Throughout this document, values are a machine-learned model's estimates of what the named functional would produce, not calculations or measurements. Some random noise has been added.

The relaxed separation work that estimated r²SCAN+rVV10 assigns to RuAl(110) on In₂O₃(110) (bixbyite type) with 1.2e15 atoms/cm² of S trapped beneath the film (remark: this method failed a lab check: a work of adhesion's change between two substrates) is 0.6 J/m².
At the estimated HSE06 level, the binding energy for neutral defects (> 0 is attractive) for the Al-N pair (Al_Ge–N_Ge) in zinc-blende Si0.5Ge0.5 (chemically ordered alloy) is 1.01 eV.
The estimated r²SCAN functional places the best-site segregation energy for P on the Si sublattice in the interfacial region of Co/Si(100) (remark: an idealized interface) at -0.5 eV.
In the estimated HSE06 description of a substitutional Al impurity adjacent to a substitutional Cu impurity in diamond cubic Si (No. 227), the binding energy (positive if they attract) (between neutral defects) is 0.9 eV.
In the case of the Cr adatom and the Mo vacancy side by side in 1L MoTe₂, the pair binding energy (energy of the isolated neutral defects minus that of the neutral pair) from estimated HSE06 is about 3.3 eV.
For the Cl interstitial sitting between the Ta₂Si film and the Si(100) surface (remark: an idealized interface), we find the estimated r²SCAN bulk-to-interface segregation energy to be -1.2 eV.
Question: For the interface between V(110) and fluorite-type NiSi₂(110) containing F at an areal density of 12.2 nm^-2 (remark: this method has passed no lab check, and failed one on pairs that react), what is the interfacial work of separation (both surfaces relaxed, impurity retained by the one that binds it more strongly) in estimated r²SCAN+rVV10? Answer: 0.25 J/m².
The estimated r²SCAN value of the energy of segregation (dopant at the optimal interface site minus dopant in the semiconductor) for substitutional N at the Si(111) face beneath a layer of Zr (remark: an idealized interface) is about -2.3 eV.
Here the binding energy of the complex (neutral pair from neutral constituents, energy cost of separating the pair) for a vacancy–carbon defect pair (V_O–Cᵢ) in m-hafnium(IV) oxide is given by estimated HSE06 as 3.8 eV.
Note that the estimated HSE06 binding energy (positive if they attract) (between neutral defects) for the Ga_Si–W_Si center in Si-I is about 0.1 eV.
If estimated HSE06 is used for the Ti interstitial attached to a vacancy whose nearest neighbours include four Be in Ge, the resulting interstitial binding energy (relative to the existing neutral cluster and a distant neutral interstitial, positive if bound) is about 1.99 eV.
The estimated r²SCAN prediction for the dopant segregation energy of a single O interstitial at an interface site in the Na/Si(100) stack (remark: an idealized interface) is -1.7 eV.
For Ga-site Sb adjacent to As-site P in GaAs, estimated HSE06 gives the binding energy of the complex (positive = bound) for neutral pair from neutral constituents as about 0.2 eV.
In the estimated r²SCAN description of rock salt-type NaCl(001) coated with Sb(0001), with F impurities at 8.9e14 cm⁻² at the boundary (remark: not checked against measurements), the film-substrate work of separation (including relaxation, with the impurity remaining on the surface where it is more stable) is about 0.3 J/m².
